Calculated results with some random noise added

o-hafnium oxide (Pca21), O_i-O_i by approximate HSE06 (remark: the host may rearrange around O_i(+2)) -> binding energy (positive if they attract) (O_i(0) + O_i(+2) → O_i–O_i(+2)) 0.44 eV
wurtzite gallium nitride (P63mc), Cd_Ga-In_Ga by approximate HSE06 -> transition level above valence band (+1/0) -0.84 eV